# A fitted model's guesses (not first-principles results)

ML-r²SCAN with HSE06 band edges run on Ni₅Ga₃/β-Ga₂O₃(2̄01) Schottky junction (remark: this method failed a lab check) finished: electron barrier = 0.6 eV
ML-r²SCAN with HSE06 band edges run on NbIr₃/ZnTe(001) Schottky junction (remark: this method failed a lab check) finished: electron barrier = 1.5 eV
ML-r²SCAN with HSE06 band edges run on ZrIr₃/InGaAs₂(110) Schottky junction (remark: this method failed a lab check) finished: electron barrier = -0.1 eV
ML-r²SCAN with HSE06 band edges run on Ta₂C/GaAs(001) Schottky junction (remark: this method failed a lab check) finished: electron barrier = 0.5 eV
ML-r²SCAN with HSE06 band edges run on NbIr/InGaAs₂(001) Schottky junction (remark: this method failed a lab check) finished: electron barrier = -0.1 eV
ML-r²SCAN with HSE06 band edges run on YSn3 on InAs(001) (remark: this method failed a lab check) finished: electron barrier = -0.7 eV
ML-r²SCAN with HSE06 band edges run on AuAl₂/GaN(0001) Schottky junction (remark: this method failed a lab check) finished: electron barrier = 0.5 eV
ML-r²SCAN with HSE06 band edges run on VB₂/ZnS(001) Schottky junction (remark: this method failed a lab check) finished: electron barrier = 1.2 eV